Estimates for ideal, clean interfaces

the Fd-3m MgCu2(100)/I4/mmm Ba2ZrS4(001) interface was studied in ML-predicted r2SCAN+rVV10 (remark: this method failed a lab check: work of separation), where its interfacial work of separation equals 1.39 J/m2.
Within ML-predicted r2SCAN+rVV10, the Fm-3m Pb(111)/Fm-3m PrH2(111) interface is found to have an interfacial work of separation of 0.99 J/m2.
Within ML-predicted r2SCAN+rVV10, I41md NbP(001) on Pm-3n Nb3Pt(100) is found to have an interfacial work of separation of 4.79 J/m2.
Within ML-predicted r2SCAN+rVV10, the P-3m1 NiTe2(0001)/P-3m1 Ag2BaS2(0001) interface (remark: this method failed a lab check: work of separation) is found to have an interfacial work of separation of 0.62 J/m2.
Within ML-predicted r2SCAN+rVV10, the Pm-3m MgPd(111)/F-43m BAs(111)B interface (remark: this method failed a lab check: work of separation) is found to have an interfacial work of separation of 2.68 J/m2.
the I4_1/a SrMoO4(001)/I4/mmm Sr3Ti2O7(001) interface was studied in ML-predicted r2SCAN+rVV10, where its interfacial work of separation equals 0.82 J/m2.
Pd(001) on a Mo-terminated Mo2B(001) (CuAl2 type) substrate was studied in ML-predicted r2SCAN+rVV10 (remark: this method has passed no lab check, and failed one on pairs that react), where its interfacial work of separation equals 5.33 J/m2.
Within ML-predicted r2SCAN+rVV10, P21/m Pt6Si5(001) on Fm-3m Li2Se(111) (remark: this method failed a lab check: work of separation) is found to have an interfacial work of separation of 0.84 J/m2.
Within ML-predicted r2SCAN+rVV10, the I4/mcm Cr5B3(112)/Pmn2_1 Cu2MgSiS4(010) interface (remark: this method failed a lab check: work of separation) is found to have an interfacial work of separation of 2.3 J/m2.
the Pnnm CaCl2(110)/I-42m Cu2CdSiTe4(001) interface was studied in ML-predicted r2SCAN+rVV10, where its interfacial work of separation equals 0.31 J/m2.
Within ML-predicted r2SCAN+rVV10, the Fm-3m Ag(111)/Pnma PtSi(101) interface is found to have an interfacial work of separation of 2.2 J/m2.
the Pm-3m LaCd(100)/Pm-3m TiIr3(111) interface was studied in ML-predicted r2SCAN+rVV10, where its interfacial work of separation equals 3.52 J/m2.
Within ML-predicted r2SCAN+rVV10, Fm-3m Ag(111) on I-42d CuGaSe2(101) (remark: this method failed a lab check: work of separation) is found to have an interfacial work of separation of 1.03 J/m2.
Re(0001) on a TaN(001) (rock salt structure) substrate was studied in ML-predicted r2SCAN+rVV10 (remark: this method has passed no lab check, and failed one on pairs that react), where its interfacial work of separation equals 3.84 J/m2.
the Fd-3m Si(100)/Pnma Ca2GeO4(010) interface was studied in ML-predicted r2SCAN+rVV10, where its interfacial work of separation equals 1.84 J/m2.
Pm-3m YAg(111) on P4/nmm TaMoN(001) was studied in ML-predicted r2SCAN+rVV10, where its interfacial work of separation equals 1.74 J/m2.